Compound & Space group & System & Theory & Remark & Result \\
\hline
aluminium chloride (AlCl3) & Pm-3m, No. 221 & - & ML-r2SCAN meta-GGA & - & effective mass of holes 1.45 m₀ \\
CaSb2Te4 & P-1 & - & ML-r2SCAN+rVV10 & - & formation enthalpy -0.59 eV atom⁻¹ \\
YTh2P9Pt3 & P4mm & (001) surface & ML-r2SCAN meta-GGA & - & vacuum work function 4.81 eV \\
RhSiV & Pnma & - & ML-r2SCAN meta-GGA & - & Drude plasma frequency 1.10 eV \\
glassy Bi–Si (84 at.% Bi and 16 at.% Si) & - & - & ML-r2SCAN meta-GGA & a learned potential made the glass & static dielectric constant 30.5 \\
tetragonal NbP(103) deposited on monoclinic Ga$_2$O$_3$(100) & - & - & ML-r2SCAN+rVV10 & this method failed a lab check & ideal work of separation 0.56 J/m2 \\
bilayer NiSO$_3$ & - & - & ML-r2SCAN+rVV10 & this method failed a lab check & W$_{sep}$ 0.326 J/m2 \\
(010) C$_3$ClSc$_2$ surface & Immm & - & ML-r2SCAN meta-GGA & - & r2SCAN-calculated adsorption energy E$_{ads}$ for NH$_2$ -0.44 eV \\
InSe & P$\bar{6}$m2 & Br$_{Se}$ defect & ML-HSE06 hybrid DFT & further charges may be stable & E(0/−) - E$_{VBM}$ 1.22 eV \\
amorphous SiO$_2$/HfO$_2$ with a mixed-oxide dipole layer (75% Sr, 25% Dy) & - & - & ML-r2SCAN meta-GGA & a learned potential made the glass; this method failed a lab check; the HfO2 is largely crystalline & ΔV$_{th}$ -1.004 V \\
In0.75Al0.25As/ZnTe on InAs(001) & - & - & ML-HSE06 + spin-orbit coupling & this method failed a lab check & barrier height for holes going from In$_{0.75}$Al$_{0.25}$As to ZnTe 0.03 eV \\
Ag2CdSnSeS3 & Cm & Pd on Ag's site & an ML model of the study of a defect (r2SCAN+rVV10, against HSE06's band edges) & further charges may be stable & E$_{form}$ (mid-gap Fermi level, growth conditions favoring the defect) 1.23 eV \\
Hf$_2$La$_2$O$_7$ & Fd$\bar{3}$m & La diffusion via vacancies, ion charge: 3, path: the easiest & ML-r2SCAN+U on a learned potential's paths & - & diffusion barrier 2.92 eV \\
ScZn3Ta2 & P21/m & - & ML-r2SCAN meta-GGA & - & shear modulus 65 GPa \\
(01$\bar{1}$2) La$_2$O$_3$ surface & R$\bar{3}$c & from the bulk band edges & ML-HSE06 hybrid DFT & - & ionisation energy 5.07 eV \\
Li2Hg2SeSBr2 & Pmma & - & ML-r2SCAN meta-GGA & - & electronic dielectric permittivity ε$_{el}$ (r2SCAN meta-GGA) 4.44 \\
(123) BaF$_4$Zn surface & I4$_1$/a & from the bulk band edges & ML-r2SCAN meta-GGA & - & ionisation energy 8.34 eV \\
Y3Sc on amorphous HfO2 & - & - & ML-r2SCAN meta-GGA & a learned potential made the glass; this method failed a lab check & effective work function 3.32 eV \\
SrTe2O5 & P21/c & - & ML-r2SCAN meta-GGA & without LO-TO splitting & ω$_{max}$(Γ) 792 cm⁻¹ \\
CuLi$_2$S$_2$Se$_2$V & Pmn2$_1$ & Br$_{S}$ defect, in the growth that favours it most & ML-r2SCAN with HSE06 band edges & further charges may be stable & defect formation energy E^f for a mid-gap Fermi level 0.99 eV \\
V2MoGe & P4/mmm & (001) surface & an ML model of the study of adsorption in HSE06 (starting from r2SCAN's structures) & - & HSE06 adsorption energy of N -2.50 eV \\
Mg$_3$O$_8$V$_2$ & R$\bar{3}$m & Cl$_{O}$ defect, in the growth that favours it most & ML-r2SCAN with HSE06 band edges & further charges may be stable & defect formation energy E^f for a mid-gap Fermi level 1.34 eV \\
BiScO$_3$/PbTiO$_3$ heterostructure on a (001) BiScO$_3$ substrate & - & - & an ML model of a dielectric-dependent hybrid + spin-orbit coupling & this method failed a lab check & barrier height for holes going from BiScO$_3$ to PbTiO$_3$ -0.31 eV \\
(01$\bar{1}$) Au$_2$BaH$_7$ surface & P1 & - & ML-r2SCAN meta-GGA & - & surface energy γ 0.27 J/m2 \\
Ca$_2$Cd$_6$Mg$_4$Se$_9$Te$_3$ & P$\bar{1}$ & - & ML-r2SCAN and r2SCAN+rVV10 & - & static k value 9.9 \\
ClGaNiO$_3$Pd & I4$_1$/amd & - & ML-r2SCAN meta-GGA & - & shear modulus 41.5 GPa \\
hexagonal WC(11$\bar{2}$0) deposited on cubic GaSb(110) & - & - & ML-r2SCAN+rVV10 & this method failed a lab check & ideal work of separation 2.21 J/m2 \\
Al$_4$Ba$_2$GaGe$_3$ & P$\bar{4}$m2 & - & ML-r2SCAN meta-GGA & - & intrinsic resistivity at 300 K 23.7 μΩ cm \\
LiO$_6$Sr$_3$Ta & R$\bar{3}$c & - & ML-r2SCAN meta-GGA & - & effective mass of holes 3.8 m₀ \\
(001) GeMn$_2$ surface & P$\bar{6}$ & - & ML-r2SCAN meta-GGA & - & surface energy γ 1.21 J/m2 \\
Al-Ti-Si-Ta-O-N glass (cation ratio Al:Ti:Si:Ta = 46:23:19:12, N/(N+O) = 0.44) & - & - & ML-r2SCAN+rVV10 & a learned potential made the glass & formation energy per atom (E$_{form}$) -2.32 eV atom⁻¹ \\
NdY3Ru2 & Pna21 & (110) surface & ML-r2SCAN meta-GGA & - & vacuum work function 2.87 eV \\